formula	space group	case	functional	remark	result
CrNi4SiLa2 (110) surface	I4/mcm	-	ML-r²SCAN	-	E_surf 1.28 J m-2
ZrIr3 (100) on a TiSi2 (001) [Cmcm] substrate	-	-	ML-r²SCAN+rVV10	this method failed a lab check	work of separation W_sep 5.74 J m-2
InSi24Sb8	P-3m1	(10-12) surface	ML-r²SCAN	-	work function 4.64 eV
TiSc3SrN5	C2/m	-	ML-r²SCAN	-	predicted electronic band gap 0.44 eV
a-Si0.6Y0.4O1.1N0.47/1L MoS2 gate stack	-	-	ML-r²SCAN with hybrid band edges	a learned potential made the glass; this method failed a lab check	conduction band offset (Si0.6Y0.4O1.1N0.47 relative to MoS2) 2.65 eV
amorphous Sn76Se24 oxide	-	-	ML-r²SCAN+rVV10	a learned potential made the glass	formation energy per atom -1.60 eV per atom
C5H8N4O	P21/c	O vacancy migration, ion charge: -2, path: the easiest	ML-HSE06 on a learned potential's paths	-	E_mig 1.23 eV
Ru10Sb6Ga5	P-6m2	-	ML-r²SCAN	-	bulk elastic modulus 171 GPa